Estimates, from a fitted model

# ML-estimated Young's modulus [GPa]; ML-estimated bulk modulus [GPa]; ML-estimated enthalpy of formation [eV/atom]
Sc<sub>4</sub>ZrW<sub>4</sub>N = 170, 140, -0.41
Al<sub>1.94</sub>Rh<sub>0.06</sub>Fe<sub>3</sub>Si<sub>3</sub> = 260, 160, -0.40
WAu<sub>2</sub> = 190, 220, 0.19
ErSn0.5Ge1.5 = 110, 76, -0.66
Ca<sub>3</sub>In<sub>3</sub>N<sub>5</sub> = 150, 110, -0.62
SmCFe<sub>2</sub>Si = 220, 150, -0.50
TiGe = 200, 130, -0.68
Ni1.52Pt0.48 = 220, 210, -0.09